Approximate values from a learned model for known or invented materials (not first-principles results)

1. monoclinic barium nickel nitride Ba4Ni3N5 (C2/m, #12): ML-r2SCAN reflectivity at 550 nm 30.3 %
2. monoclinic La6GeAs3Te2 (C2/m, #12): ML-r2SCAN+rVV10 interband part of Im ε(ω) at a photon energy of 3 eV 8.6